Machine-learning estimates, not calculations

formula	symmetry	system	theory	remark	result
hafnon, HfSiO4	-	single In atom replacing Hf directly beside the Si_Hf substitutional defect	surrogate HSE06	-	association energy for In_Hf(-1) + Si_Hf(0) → In_Hf–Si_Hf(-1) 0.19 eV
zinc-blende InP	-	mobile interstitial N, q = +2	estimated r2SCAN	-	energy barrier for diffusion (excluding formation) 1.51 eV
monoclinic HfO2	P21/c	F on O's site next to Si on O's site	surrogate HSE06	shallow levels aren't counted	(0/-1) level measured from the valence band maximum 3.15 eV
4H-carborundum	-	vanadium substitutional on silicon adjacent to a beryllium substitutional on silicon	ML-estimated HSE06	shallow levels aren't counted	(−/0) acceptor level above the valence band 0.65 eV
ZrO2	-	Ni_i^0, tetragonal	ML-estimated HSE06	-	diffusion barrier 1.23 eV
wurtzite AlN	-	As occupying one N site as a nearest neighbour of Y at a site normally held by Al	surrogate HSE06	-	binding energy (positive if they attract) (As_N(+3) + Y_Al(+1) → As_N–Y_Al(+4)) 0.96 eV
HfZrO4	Pc	complex of Ca occupying one Zr site and one Li atom in place of a host Hf atom at nearest-neighbour separation, an ordered alloy	ML-predicted HSE06	-	pair binding energy (Ca_Zr(-2) + Li_Hf(0) → Ca_Zr–Li_Hf(-2)) 0.94 eV
bulk 2H-MoS2	-	Si on Mo's site next to interstitial O	surrogate HSE06	-	binding energy (Fermi level at the valence band's top) 0.58 eV
GaN	P63mc	I on the N site paired with a N vacancy, q = +1, wurtzite	ML-r2SCAN	-	migration barrier 4.41 eV
InGaAs2	P-4m2	Fe migration by the interstitial mechanism, ordered zinc-blende, charge +3	ML-predicted r2SCAN	-	long-range migration barrier 0.82 eV
sapphire (Al2O3)	-	Fe on Al's site next to a vacancy of Al	surrogate HSE06	-	complex binding energy, Fe_Al(0) + v_Al(-3) → Fe_Al–v_Al(-3) 0.39 eV
rock-salt MgO	-	diffusing I interstitials in charge state -1	surrogate r2SCAN	-	migration barrier 1.71 eV
wurtzite ZnO	-	La on Zn's site next to Si on O's site	ML-predicted HSE06	-	binding energy (positive if they attract) (La_Zn(+1) + Si_O(+2) → La_Zn–Si_O(+3)) -0.32 eV
β-Si3N4	-	nearest-neighbor pair of Y replacing a Si atom and Ge at a Si site	ML-HSE06	shallow levels aren't counted	E(0/-1) − E_VBM 0.93 eV
silicon	-	first-neighbour pair formed by Cu at an interstitial site and Sb occupying one Si site	ML-estimated HSE06	-	binding energy for E_F pinned at mid-gap -0.4 eV
Ge	-	defect pair of vanadium in an interstitial position and substitutional titanium	ML-estimated DFT-HSE06	-	association energy (> 0 is attractive) for Ti_{Ge}^0 + vanadium_{i}^+1 -> (Ti_{Ge}–vanadium_{i})^+1 0.42 eV
C	Fd-3m	interstitial B diffusion, diamond-cubic, charge +3	ML-r2SCAN	-	long-range migration barrier 1.28 eV
wurtzite BeO	P63mc	F on O's site next to Zn on Be's site	ML-predicted HSE06	-	binding energy for E_F pinned at the valence band's top -0.63 eV
TiN	-	substitutional Na on the N sublattice diffusing with a N vacancy, rock-salt	ML-predicted r2SCAN	-	hopping barrier for long-range diffusion 3.38 eV
rutile GeO2	-	Al_Ge-Li_Ge complex	ML-estimated HSE06	-	stabilization energy of the pair in Al_Ge(0) + Li_Ge(+1) → Al_Ge–Li_Ge(+1) 0.96 eV
hexagonal La2O3	P-3m1	nearest-neighbor pair of an extra, interstitial F atom and Cu on the La site	estimated HSE06	-	energy released by the reaction Cu_La(0) + F_i(0) → Cu_La–F_i(0) 1.01 eV
bulk 2H-WS2	-	nearest-neighbour pair of an extra Mn atom between lattice sites and one W atom in an interstitial position	surrogate HSE06	shallow levels aren't counted	depth of the +2/+1 level below the CBM 1.22 eV
zinc-blende ZnS	-	diffusing Pt interstitials [+2]	ML-estimated HSE06	-	activation energy for migration 0.84 eV
alpha-quartz SiO2	P3221	extra Li atom between lattice sites paired with one Lu atom in place of a host Si atom at nearest-neighbour distance	ML-estimated HSE06	-	binding energy with pair and constituents neutral 7.02 eV
2H-WSe2	P63/mmc	nearest-neighbor pair of Cl on the Se site and Be at a W site	surrogate HSE06	-	binding energy (positive if they attract) (Be_W(-3) + Cl_Se(+1) → Be_W–Cl_Se(-2)) 2.01 eV
cubic BN	-	Cl interstitial directly beside one Sc atom in place of a host B atom	ML-predicted HSE06	-	energy gain upon Sc_B(0) + Cl_i(0) → Sc_B–Cl_i(0) 0.89 eV
orthorhombic Si2N2O	-	complex of substitutional F on the N sublattice and Ga in place of one N atom	estimated HSE06	-	defect-pair binding energy for F_N(0) + Ga_N(0) → F_N–Ga_N(0) 1.37 eV
SnO	-	Ta interstitial, q = +2, tetragonal	ML-predicted r2SCAN	-	kinetic barrier to long-range diffusion 1.22 eV
cubic Sc2O3	-	Ga_Sc-Ge_Sc pair	estimated HSE06	-	binding energy (positive if they attract) (Ga_Sc(0) + Ge_Sc(+1) → Ga_Sc–Ge_Sc(+1)) 0.23 eV
Y3Al5O12	-	interstitial Ga atoms, q = +1, garnet	ML-r2SCAN	-	migration barrier 0.66 eV
bixbyite In2O3	Ia-3	Al on In's site next to Mo on In's site	surrogate HSE06	shallow levels aren't counted	position of the +2/+1 level above the VBM 2.43 eV
zinc-blende GaAs	-	Ca_Ga-C_i complex	surrogate HSE06	shallow levels aren't counted	0/-1 level, VBM-referenced 0.61 eV